At the ML-r²SCAN+rVV10 level, the ThOBr₂ homobilayer (remark: this method failed a lab check) shows a work of separation of 0.274 J/m^2.

According to ML-DFT (r2SCAN), the (11-20) surface of ScIn2Ga3O9 (space group P63cm) has an ionization potential of 6.55 eV.

At the ML-DFT (r2SCAN) level, PdMn₅Fe₂ (space group I4/mmm) shows a ħω_p of 3.17 eV.

According to ML-DFT (r2SCAN), amorphous Fe–Zr–Co (63 at.% Fe, 31 at.% Zr and 6 at.% Co) (remark: a learned potential made the glass) has a mass density of 7.34 g cm⁻³.